formula  functional  rigid work of separation [J/m^2]
monolayer ZrS3 on Sn(100)  ML-r2SCAN+rVV10  0.36
monolayer SnS on TiTe2  ML-r2SCAN+rVV10  0.33
gallium(010)/1L bismuth selenide contact  ML-r2SCAN+rVV10  1.00
arsenic(0001)/1L tin selenide contact  ML-r2SCAN+rVV10  0.37
molybdenum(111)/1L tungsten disulfide contact  ML-r2SCAN+rVV10  1.58
iron(110)/1L molybdenum ditelluride contact  ML-r2SCAN+rVV10  1.43
cobalt disilicide (111)/1L tin selenide contact  ML-r2SCAN+rVV10  0.94
indium(101)/1L molybdenum diselenide contact  ML-r2SCAN+rVV10  0.44
iridium(111)/1L tungsten disulfide contact  ML-r2SCAN+rVV10  1.19
monolayer WSSe (S side down) on NbSe2  ML-r2SCAN+rVV10  0.30
monolayer MoSSe (S side down) on AuAl2(111)  ML-r2SCAN+rVV10  0.76
tantalum nitride (100)/1L WSSe (S side down) contact  ML-r2SCAN+rVV10  1.47
titanium diselenide/1L palladium diselenide contact  ML-r2SCAN+rVV10  0.28
niobium(110)/1L bismuth selenide contact  ML-r2SCAN+rVV10  5.31
hafnium nitride (100)/1L WSSe (S side down) contact  ML-r2SCAN+rVV10  1.42
monolayer SnSe on Pt3Sn(111)  ML-r2SCAN+rVV10  1.59